These calculated values have been blurred a little, so none is exact

We ran approximate HSE06 on Mo in place of one W atom next to a S vacancy in tungstenite (WS2) (P63/mmc) and found that its binding energy (positive if they attract) (Mo_W(0) + v_S(-1) → Mo_W–v_S(-1)) is 0.19 eV.

We ran approximate HSE06 on Si on Zr's site next to a vacancy of O in monoclinic ZrO2 (P21/c) (remark: some electrons of Si_Zr(-2) may be the host's own) and found that its binding energy (positive if they attract) (Si_Zr(-2) + v_O(0) → Si_Zr–v_O(-2)) is 0.58 eV.

When a complex of Se at a site normally held by As and the Se_As substitutional defect at nearest-neighbour separation in zinc-blende GaAs is calculated with approximate HSE06, the neutral complex dissociation energy is -1.06 eV.

We ran approximate HSE06 on an interstitial N atom as a nearest neighbour of a single F atom replacing O in monoclinic HfO2 (remark: F_O–N_i(-2) can rearrange into a lower defect; F_O–N_i can rearrange into a lower defect; N_i(-3) can rearrange into a lower defect; the host may rearrange around N_i(-3); N_i can rearrange into a lower defect) and found that its stabilization energy of the pair in F_O(+1) + N_i(-3) → F_O–N_i(-2) is 1.59 eV.

When substitutional Na on the Mg site adjacent to a vacancy on the O sublattice in rock-salt MgO is calculated with approximate HSE06, the binding energy in the neutral charge state is 4.62 eV.

We ran approximate HSE06 on Si on B's site next to a vacancy of N in BN (F-43m) (remark: v_N can rearrange into a lower defect) and found that its energy released by the reaction Si_B(+1) + v_N(-1) → Si_B–v_N(0) is 4.63 eV.

We ran approximate HSE06 on a Mg atom occupying a Si site beside a C_Si substitution in β-Si3N4 and found that its binding energy (positive if they attract) (C_Si(0) + Mg_Si(-1) → C_Si–Mg_Si(-1)) is 0.72 eV.

When Ga on Si's site next to P on C's site in 4H-SiC is calculated with approximate HSE06, the binding energy with the Fermi level at mid-gap is 0.33 eV.

We ran approximate HSE06 on the C_N-V_N pair in wurtzite AlN (P63mc) and found that its binding energy in the neutral charge state is 3.29 eV.

We ran approximate HSE06 on Y at a Zr site next to a vacant O site in zircon, ZrSiO4 and found that its binding energy for E_F pinned at mid-gap is 0.59 eV.

When the first-neighbour pair formed by a vacancy on the O sublattice and the Ge_Al substitutional defect in alpha-Al2O3 is calculated with approximate HSE06 (remark: Ge_Al–v_O can rearrange into a lower defect), the binding energy associated with Ge_Al(-1) + v_O(0) → Ge_Al–v_O(-1) is 1.32 eV.

When substitutional Hf on the In site directly beside F occupying one O site in InGaZnO4 (P2/m) (an ordered alloy) is calculated with approximate HSE06, the binding energy for all-neutral constituents is 0.32 eV.

When Al in place of one Ti atom paired with a H atom at an interstitial site in anatase (TiO2) is calculated with approximate HSE06 (remark: the host may rearrange around Al_Ti(+1)), the binding energy when E_F lies at the host's own trapped hole's level is -0.05 eV.

We ran approximate HSE06 on the nearest-neighbour configuration of the N-on-Ge substitution and the O interstitial in diamond-cubic Ge (Fd-3m) and found that its binding energy (positive if they attract) (Fermi level at the conduction band's bottom) is 0.98 eV.

We ran approximate HSE06 on a Li_i interstitial beside a Na_Zn substitution in wurtzite ZnO (remark: a level of Na_Zn may be missing) and found that its binding energy in the neutral charge state is 3.43 eV.

When Cd in place of one Ga atom next to a vacant N site in α-GaN is calculated with approximate HSE06, the neutral-state association energy is 3.96 eV.

When the P_C substitutional defect in the first coordination shell of substitutional As on the C site in C (Fd-3m) is calculated with approximate HSE06 (remark: As_C–P_C(0) has rearranged away from the named sites; the host may rearrange around As_C–P_C(0)), the binding energy for E_F pinned at mid-gap is -2.77 eV.

We ran approximate HSE06 on an extra F atom between lattice sites next to Te occupying one Si site in diamond cubic Si and found that its binding energy for E_F pinned at the valence band's top is -0.09 eV.

When the H_i-H_i pair in 2H-WSe2 is calculated with approximate HSE06, the binding energy at E_F = mid-gap is 0.98 eV.

When germanium on the silicon site beside boron substituting for silicon in α-quartz SiO2 (P3221) is calculated with approximate HSE06, the reaction energy gain for B_Si(+1) + Ge_Si(0) → B_Si–Ge_Si(+1) is 0.25 eV.

When the O_P-H_i pair in zinc-blende GaP is calculated with approximate HSE06, the binding energy (positive if they attract) (Fermi level at the conduction band's bottom) is 0.6 eV.

When O on As's site next to interstitial H in B3 AlAs is calculated with approximate HSE06, the binding energy of the complex formed via O_As(+1) + H_i(+1) → O_As–H_i(+2) is 0.19 eV.

We ran approximate HSE06 on the nearest-neighbour configuration of a single Ti atom replacing Hf and Sr substituting for Hf in HfZrO4 (Pc) (an ordered alloy) and found that its binding energy (positive if they attract) (Sr_Hf(-2) + Ti_Hf(-1) → Sr_Hf–Ti_Hf(-3)) is -0.22 eV.

When a gallium atom occupying a tin site beside gallium substituting for tin in rutile SnO2 is calculated with approximate HSE06, the reaction energy gain for Ga_Sn(-1) + Ga_Sn(-1) → Ga_Sn–Ga_Sn(-2) is -0.76 eV.